# Output of a DFT surrogate for possibly hypothetical materials (not first-principles results)

When Ca3TiNi4GeAs5 in No. 1 is calculated with ML-r²SCAN, the shear modulus G is 44.1 GPa. When PbFe3O(VO4)3 in No. 11 is calculated with ML-r2SCAN+U, the shear modulus G is 41.8 GPa. We ran ML-r²SCAN on Hf3ZnC2Bi in No. 160 and found that its shear modulus G is 60 GPa. When RbMnGaF6 in No. 62 is calculated with ML-r²SCAN, the shear modulus G is 24.8 GPa. When SrLa20Cd14In5Au7 in Cm is calculated with ML-r²SCAN, the shear modulus G is 21.5 GPa. When Mg3AsO in Pm-3m is calculated with ML-r²SCAN, the shear modulus G is 32.5 GPa. When Th2NF in No. 166 is calculated with ML-r2SCAN+rVV10, the shear modulus G is 56 GPa. When YIrPt4Al2 in No. 139 is calculated with ML-r²SCAN, the shear modulus G is 86 GPa. When IrMo3O12 in No. 1 is calculated with ML-r2SCAN+U, the shear modulus G is 35.2 GPa. When CeIrGe5 in No. 140 is calculated with ML-r²SCAN, the shear modulus G is 55 GPa. We ran ML-r²SCAN on Sr4CuFe2O6S2 in No. 115 and found that its shear modulus G is 51 GPa. When Mg4PNCl2 in No. 121 is calculated with ML-r2SCAN+rVV10, the shear modulus G is 24.0 GPa. When TlFe2Sb3Se2O14 in No. 7 is calculated with ML-r2SCAN+U, the shear modulus G is 30.8 GPa. We ran ML-r²SCAN on NaTaNb2O8 in No. 15 and found that its shear modulus G is 52 GPa. We ran ML-r²SCAN on NaRuO3 in R-3 and found that its shear modulus G is 39.9 GPa. When Cs7AsTe2 in No. 11 is calculated with ML-r2SCAN+rVV10, the shear modulus G is 5.1 GPa. When Li2CuP in No. 194 is calculated with ML-r²SCAN, the shear modulus G is 50 GPa. We ran ML-r²SCAN on ScPd2 in No. 194 and found that its shear modulus G is 37.9 GPa. We ran ML-r2SCAN+rVV10 on La3GeS2 in No. 71 and found that its shear modulus G is 44.1 GPa. We ran ML-r²SCAN on ZnSn2RhS6 in No. 123 and found that its shear modulus G is 36.1 GPa. When LaPdCuAl2 in No. 129 is calculated with ML-r²SCAN, the shear modulus G is 29.9 GPa. When PdTe in No. 166 is calculated with ML-r²SCAN, the shear modulus G is 16.4 GPa. When NiPtZnAl in No. 216 is calculated with ML-GGA-PBEsol, the shear modulus G is 35.6 GPa. When RbNpS2 in No. 166 is calculated with ML-r2SCAN+rVV10, the shear modulus G is 28.0 GPa. We ran ML-r²SCAN on WSb in I41md and found that its shear modulus G is 74 GPa. When MnSnVO6 in No. 60 is calculated with ML-r2SCAN+U, the shear modulus G is 90 GPa. When FeSn22SbO48 in Cmm2 is calculated with ML-r2SCAN+rVV10, the shear modulus G is 100 GPa. We ran ML-r2SCAN+U on V3PN2O3 in No. 87 and found that its shear modulus G is 78 GPa. We ran ML-r²SCAN on Eu2OsH6 in No. 225 and found that its shear modulus G is 33.1 GPa. When La2ZnCoO6 in No. 148 is calculated with ML-r2SCAN+U, the shear modulus G is 60 GPa. We ran ML-r²SCAN on Ba4N2F5 in Immm and found that its shear modulus G is 21.1 GPa. When BeNiHfS4 in No. 91 is calculated with ML-r2SCAN+rVV10, the shear modulus G is 46.4 GPa.